Output of a DFT surrogate for real and hypothetical materials (not simulated directly):

Calculations on Nb$_6$C$_5$H (space group #12) with ML-r2SCAN yield a B$_0$ of 282 GPa.
Calculations on Zn$_4$Sn$_2$TeS$_3$Cl$_8$ (space group #2) with ML-r2SCAN yield a B$_0$ of 14.0 GPa.
Calculations on KMnMoO$_4$F (space group #15) with ML-r2SCAN yield a B$_0$ of 46.2 GPa.
Calculations on Sc10As7PS2 (space group I4/mmm) with ML-r²SCAN+rVV10 yield a B$_0$ of 97 GPa.
With ML-r2SCAN, we obtain for MnAgAs (space group #194) a B$_0$ of 81 GPa.
With ML-r²SCAN+rVV10, we obtain for Al$_2$Se$_2$IBr (space group #8) a B$_0$ of 19.5 GPa.
With ML-r2SCAN, we obtain for Y$_{15}$SiN$_{16}$ (space group #229) a B$_0$ of 171 GPa.
Calculations on In$_5$Ga$_4$Zn (space group #123) with ML-r2SCAN yield a B$_0$ of 48.6 GPa.
With ML-r2SCAN, we obtain for Hf$_5$TiC$_6$ (space group #123) a B$_0$ of 248 GPa.
With ML-r2SCAN, we obtain for CaYZn$_{10}$ (space group #47) a B$_0$ of 81 GPa.
Calculations on Hf$_2$Be$_2$SnTe$_2$ (space group #65) with ML-r²SCAN+rVV10 yield a B$_0$ of 57 GPa.
Calculations on Na$_2$BeF$_4$ (sodium fluoroberyllate) (space group #14) with ML-r2SCAN yield a B$_0$ of 43.6 GPa.
With ML-r2SCAN, we obtain for Y$_3$OSi$_3$ (space group #12) a B$_0$ of 101 GPa.
Calculations on La$_{19}$As$_3$Rh$_4$O$_{44}$ (space group #87) with ML-r2SCAN yield a B$_0$ of 141 GPa.
Calculations on Co$_7$Mg (space group #225) with ML-r2SCAN yield a B$_0$ of 172 GPa.
With ML-r2SCAN, we obtain for YbNbSi (space group #83) a B$_0$ of 90 GPa.
Calculations on Y$_6$MoO$_{12}$ (space group #148) with ML-r²SCAN+U yield a B$_0$ of 153 GPa.
Calculations on WCoRuPd (space group #216) with ML-r2SCAN yield a B$_0$ of 258 GPa.
Calculations on Hf$_5$TaRu$_4$ (space group #216) with ML-r2SCAN yield a B$_0$ of 194 GPa.
Calculations on RaCuO$_2$ (space group #194) with ML-r2SCAN yield a B$_0$ of 64 GPa.
With ML-r²SCAN+U, we obtain for Ra$_2$TaMoO$_6$ (space group #225) a B$_0$ of 169 GPa.
Calculations on Zr$_3$Pt$_2$ (space group #2) with ML-r2SCAN yield a B$_0$ of 146 GPa.
With ML-r2SCAN, we obtain for Y$_6$MgGaCu$_2$S$_{12}$ (space group #187) a B$_0$ of 75 GPa.
With ML-r²SCAN+rVV10, we obtain for NaPuH$_2$Br$_8$ (space group #2) a B$_0$ of 11.0 GPa.
Calculations on La$_4$Al$_4$Fe$_9$W (space group #198) with ML-r2SCAN yield a B$_0$ of 82 GPa.
Calculations on Co3(SeO3)3·H2O (space group P-1) with ML-r²SCAN+U yield a B$_0$ of 45.6 GPa.
With ML-PBEsol, we obtain for FrRb$_3$Ni$_3$PtO$_2$ (space group #146) a B$_0$ of 32.0 GPa.
With ML-r2SCAN, we obtain for Ti$_8$Al$_4$CN$_3$ (space group #164) a B$_0$ of 163 GPa.
With ML-r2SCAN, we obtain for HfTiSi (space group Fmmm) a B$_0$ of 148 GPa.
With ML-r2SCAN, we obtain for Li$_2$Cu$_2$O$_3$ (space group #15) a B$_0$ of 102 GPa.
Calculations on Sc5NbRu6 (space group Cmmm) with ML-r2SCAN yield a B$_0$ of 168 GPa.
With ML-r2SCAN, we obtain for Nb2C (space group P-3m1) a B$_0$ of 230 GPa.